Estimates, from a fitted model

Each compound, then its ML-estimated atomic volume [Å³ per atom]
Ti3NbSnSH7O: 10.15
AgEuCl4: 25.2
ZrH10C4Br3N: 13.25
H8NO3F3: 8.69
Mg3Ge3Rh2O12: 10.55
Ca2Na2Mo3O12: 14.38
Ca2AsS4F (C2/c): 21.4
AgH4C4O6F: 10.64
KSeOAs4H3: 20.1
SnH8Si4O2Br2: 16.81
Cu3Rh5B2: 11.73
Sc2Te2MoO10: 13.25
YbNdS3 (Cmcm): 22.7
EuLaKS3: 28.4
C7H4Na2O6N: 10.76
CaCsAlF6: 15.67
Na5Hf2H13: 10.63
ZrAg2PbS4: 21.9
LiMn3Ru4O12: 10.45
KFe2As2H8O12F: 10.76
Hg3Yb: 23.5
CsScW3O8: 13.14
AuNO2F4: 13.97
Sr2LuHfO6: 14.14